Compound, Space group, Method, Electron band mass [m_e]
Al2Cu3Ir3F24, "P-1, #2", ML-DFT-r2SCAN, 19
Tl3AgGe4As4Se12, "P21/c, #14", ML-DFT-r2SCAN, 0.8
Cu2PO5, "Pnnm, #58", ML-DFT-r2SCAN, 3
CaNi4O8, "P-1, #2", ML-r²SCAN+U, 2.2